# Values estimated by a neural network for materials that may not exist (not simulated directly)

| formula | symmetry | theory | total magnetic moment per atom [Bohr magnetons per atom] |
|---|---|---|---|
| In8Ga2Ta | C2/m | ML-r²SCAN | 0.000 |
| V5Ag6TlF36 | C2/m | ML-r²SCAN | 0.002 |
| Y2Te3 | P-4m2 | ML-r²SCAN | 0.000 |
| Sr3Se2Ge3 | Cmcm | ML-r²SCAN | 0.000 |
| YAlSi | P2 | ML-PBEsol | 0.000 |
| WCa3O4 | C2/c | ML-r2SCAN+U | 0.000 |
| PaGeSb | P4/nmm | ML-PBEsol | 0.000 |
| SnTa2NbC2 | P-3m1 | ML-r²SCAN | 0.000 |